All values below are estimates from a machine-learned model of what the named method would give, not calculations or measurements. Some random noise has been added.

The sequential binding energy (energy with which the preformed neutral cluster holds one further neutral interstitial) that ML-estimated HSE06 assigns to one Nb atom in an interstitial position held at a vacancy with four Zn on neighbouring lattice sites in Si (Fd-3m) is about 2.2 eV.
ML-estimated r2SCAN puts the dopant segregation energy (best interface site relative to the semiconductor interior, negative if the interface is preferred) for the H_i defect at the plane of contact between NbGe2 and Si(110) (remark: an idealized interface) at -0.9 eV.
Method: ML-estimated r2SCAN+rVV10; property: work of separation after relaxation; structure: Au(001) on RuSi(110) (caesium chloride structure) with 8.4e14 atoms/cm² of B where the two meet (remark: this method has passed no lab check, and failed one on pairs that react); value: 2.5 J/m2.
The dopant segregation energy obtained with ML-estimated r2SCAN for the Al-on-Ge substitution located at the Ge(001)/amorphous Lu2O3 boundary (remark: an idealized interface; a learned potential made the glass) is about -2.4 eV.
Estimated interfacial segregation energy for one Al atom in place of a host Si atom in the interfacial region of Ta3Sn/Si(110) (remark: an idealized interface) (ML-estimated r2SCAN): about -1.9 eV.
What does ML-estimated r2SCAN give for the segregation energy per atom (most stable interface position minus a position inside the semiconductor) of an extra Ti atom between lattice sites at the buried interface of NbAu2-covered Si(111) (remark: an idealized interface)? -0.8 eV.
The entry for a vacancy decorated with one Si and two P on adjacent substitutional sites in germanium (remark: all defects neutral) records the ML-estimated HSE06 total vacancy-dopant binding energy as about 3.1 eV.
With ML-estimated r2SCAN+rVV10, the film-substrate work of separation (including relaxation, with the impurity remaining on the surface where it is more stable) for TiN(001) bonded to Ti-ended 312 MAX-type Ti3AlC2(0001) with S at a coverage of 1/3 ML in between (remark: this method has passed no lab check, and failed one on pairs that react) is 1.34 J/m2.
For an interface between V and Ge(001) containing substitutional Sb (remark: an idealized interface), we find the ML-estimated r2SCAN segregation energy (dopant energy at the best interface site minus that inside the semiconductor) to be -1.4 eV.
The entry for substitutional Ga on the Ge site where NiSi2 meets Ge(110) (remark: an idealized interface) records the ML-estimated r2SCAN dopant segregation energy (best interface site relative to the semiconductor interior, negative if the interface is preferred) as -0.1 eV.
According to ML-estimated HSE06, the pair binding strength (energy by which the neutral pair lies below its separate neutral constituents) for the O_Si substitutional defect and the N_i defect in adjacent positions in the silicon lattice equals about 2.6 eV.
This section concerns the nearest-neighbour pair of Pt at an interstitial site and a vacant Zn site in InGaZnO4, whose pair binding energy (neutral charge states, negative if unbound) in ML-estimated HSE06 is 5.6 eV.
The ML-estimated r2SCAN prediction for the dopant segregation energy (best interface site relative to the semiconductor interior, negative if the interface is preferred) of interstitial Al at the Rh2Sn/Si(111) interface (remark: an idealized interface) is -2.6 eV.
